Output of a DFT surrogate for known or invented materials (not first-principles results).

- Pt3V electrode on a-Al2O3: ML-r2SCAN meta-GGA (remark: a learned potential made the glass; this method failed a lab check) gate electrode EWF 5.00 eV
- crystalline Zr3Nb electrode on a-SiO2: ML-r2SCAN meta-GGA (remark: a learned potential made the glass; this method failed a lab check) gate electrode EWF 3.65 eV
- GaSr electrode on a-HfO2: ML-r2SCAN meta-GGA (remark: a learned potential made the glass; this method failed a lab check) gate electrode EWF 3.24 eV
- W3Zr electrode on a-ZrO2, interfacial oxygen 4.5 nm⁻²: ML-r2SCAN meta-GGA (remark: a learned potential made the glass; this method failed a lab check) gate electrode EWF 3.89 eV
- TlGa3 on amorphous Al2O3 with 4.5 O/nm² between them: ML-r2SCAN meta-GGA (remark: a learned potential made the glass; this method failed a lab check) gate electrode EWF 4.69 eV
- BaSb on amorphous Al2O3: ML-r2SCAN meta-GGA (remark: a learned potential made the glass; this method failed a lab check) gate electrode EWF 3.40 eV
- crystalline W3ZrC4 electrode on a-ZrO2, interfacial oxygen 7 nm⁻²: ML-r2SCAN meta-GGA (remark: a learned potential made the glass; this method failed a lab check) gate electrode EWF 4.02 eV
- AlFe3 electrode on a-Al2O3: ML-r2SCAN meta-GGA (remark: a learned potential made the glass; this method failed a lab check) gate electrode EWF 4.00 eV
- crystalline Cd3WN4 electrode on a-HfSiO4: ML-r2SCAN meta-GGA (remark: a learned potential made the glass; this method failed a lab check) gate electrode EWF 4.35 eV
- OsSb electrode on a-SiO2: ML-r2SCAN meta-GGA (remark: a learned potential made the glass; this method failed a lab check) gate electrode EWF 4.36 eV
- crystalline Ta3MoN4 on amorphous HfO2: ML-r2SCAN meta-GGA (remark: a learned potential made the glass; this method failed a lab check) gate electrode EWF 4.76 eV
- MoRu electrode on a-ZrO2, interfacial oxygen 4.5 nm⁻²: ML-r2SCAN meta-GGA (remark: a learned potential made the glass; this method failed a lab check) gate electrode EWF 4.49 eV
- IrSi3 electrode on a-HfSiO4: ML-r2SCAN meta-GGA (remark: a learned potential made the glass; this method failed a lab check) gate electrode EWF 4.31 eV
- W3Zn on amorphous SiO2: ML-r2SCAN meta-GGA (remark: a learned potential made the glass; this method failed a lab check) gate electrode EWF 4.10 eV
- Al3Cu electrode on a-Al2O3: ML-r2SCAN meta-GGA (remark: a learned potential made the glass; this method failed a lab check) gate electrode EWF 3.62 eV
- AuTa electrode on a-HfSiO4: ML-r2SCAN meta-GGA (remark: a learned potential made the glass; this method failed a lab check) gate electrode EWF 4.47 eV
- MgTa electrode on a-HfO2: ML-r2SCAN meta-GGA (remark: a learned potential made the glass; this method failed a lab check) gate electrode EWF 3.30 eV
- CaSi electrode on a-ZrO2: ML-r2SCAN meta-GGA (remark: a learned potential made the glass; this method failed a lab check) gate electrode EWF 3.56 eV
- VMo electrode on a-SiO2: ML-r2SCAN meta-GGA (remark: a learned potential made the glass; this method failed a lab check) gate electrode EWF 3.97 eV
- Zr3Ta on amorphous ZrO2: ML-r2SCAN meta-GGA (remark: a learned potential made the glass; this method failed a lab check) gate electrode EWF 3.73 eV
- Mn3Ti electrode on a-HfO2, interfacial oxygen 7 nm⁻²: ML-r2SCAN meta-GGA (remark: a learned potential made the glass; this method failed a lab check) gate electrode EWF 4.23 eV
- largely disordered AlAu electrode on a-HfO2, interfacial oxygen 2 nm⁻²: ML-r2SCAN meta-GGA (remark: a learned potential made the glass; this method failed a lab check) gate electrode EWF 3.73 eV
- crystalline Hf3Au electrode on a-HfSiO4: ML-r2SCAN meta-GGA (remark: a learned potential made the glass; this method failed a lab check) gate electrode EWF 3.94 eV
- W3La electrode on a-ZrO2, interfacial oxygen 7 nm⁻²: ML-r2SCAN meta-GGA (remark: a learned potential made the glass; this method failed a lab check) gate electrode EWF 3.56 eV
- CuW electrode on a-HfO2: ML-r2SCAN meta-GGA (remark: a learned potential made the glass; this method failed a lab check) gate electrode EWF 3.92 eV
- TcZr electrode on a-HfSiO4: ML-r2SCAN meta-GGA (remark: a learned potential made the glass; this method failed a lab check) gate electrode EWF 3.96 eV
- Os3Ag electrode on a-SiO2: ML-r2SCAN meta-GGA (remark: a learned potential made the glass; this method failed a lab check) gate electrode EWF 4.02 eV
- CoRe on amorphous SiO2: ML-r2SCAN meta-GGA (remark: a learned potential made the glass; this method failed a lab check) gate electrode EWF 4.38 eV
- TiAl electrode on a-HfO2: ML-r2SCAN meta-GGA (remark: a learned potential made the glass; this method failed a lab check) gate electrode EWF 3.63 eV
- Os3Zn electrode on a-HfO2: ML-r2SCAN meta-GGA (remark: a learned potential made the glass; this method failed a lab check) gate electrode EWF 4.13 eV
- Sc3Zn electrode on a-HfO2: ML-r2SCAN meta-GGA (remark: a learned potential made the glass; this method failed a lab check) gate electrode EWF 3.35 eV
- Tl3W electrode on a-HfO2, interfacial oxygen 7 nm⁻²: ML-r2SCAN meta-GGA (remark: a learned potential made the glass; this method failed a lab check) gate electrode EWF 4.75 eV